# Output of a DFT surrogate for possibly hypothetical materials (not calculations)

Calculations on the (001) surface of SmZn3Co6NiB10 (space group P4/mmm) with ML-r2SCAN meta-GGA yield an adsorption energy of S by r2SCAN of -2.3 eV.
Calculations on Na (110)/ZnAl$_{2}$O$_{4}$ (001) with ML-r2SCAN+rVV10 (remark: this method failed a lab check) yield a work of separation of 0.6 J/m².
With ML-r2SCAN meta-GGA, we obtain for the (100) surface of TiVCN (space group P4/nmm) a work function of 3.6 eV.
Calculations on the β-Al$_{0.25}$In$_{0.25}$Ga$_{1.5}$O$_{3}$/β-Ga$_{1.5}$Al$_{0.5}$O$_{3}$ interface, (001) orientation, at the in-plane lattice constant of β-Al$_{0.75}$Ga$_{1.25}$O$_{3}$ with an ML model of a dielectric-dependent hybrid with spin–orbit coupling (remark: this method failed a lab check) yield a hole barrier from the first layer into the second of 0.0 eV.
Calculations on Al$_{3}$Sc (111)/LaScO$_{3}$ (010) with ML-r2SCAN+rVV10 with HSE06 band edges yield an electron barrier of 2.3 eV.
With ML-r2SCAN+rVV10, we obtain for a (010)-oriented surface of orthorhombic Bi$_{9}$Ga$_{3}$P (space group Pnnm) a work function of 4.1 eV.
With ML-r2SCAN with HSE06 band edges, we obtain for ErGa$_{3}$/Ga$_{2}$AsSb (001) (remark: this method failed a lab check; 4f levels left out) an electron barrier of -0.1 eV.
Calculations on the BiIn$_{0.5}$Sc$_{0.5}$O$_{3}$/Ca$_{0.5}$Pb$_{0.5}$Hf$_{0.75}$Ti$_{0.25}$O$_{3}$ interface, (001) orientation, at the in-plane lattice constant of La$_{0.5}$Bi$_{0.5}$AlO$_{3}$ with an ML model of a dielectric-dependent hybrid with spin–orbit coupling (remark: this method failed a lab check) yield a hole barrier from the first layer into the second of -0.2 eV.